Formula	Space group	Theory	Electron density of states mass [m_e]
sodium aluminate	R-3c, #167	ML-DFT (r2SCAN)	0.41
rubidium antimonide	P63/mmc, #194	ML-r2SCAN+rVV10	0.145
CuGa2SbO8	C2/c	ML-DFT (r2SCAN)	9.4
LaPb6O7F	C2/m, #12	ML-r2SCAN+rVV10	0.92
KAgTiSeS2	P21/m	ML-r2SCAN+rVV10	2.8
Sn6Tl6CdCs6	R-3, #148	ML-DFT (r2SCAN)	2.05
C11H21ClO4	Imm2, #44	ML-r2SCAN+rVV10	5.1
BaTe2Ir2Se	P-1, #2	ML-DFT (r2SCAN)	1.13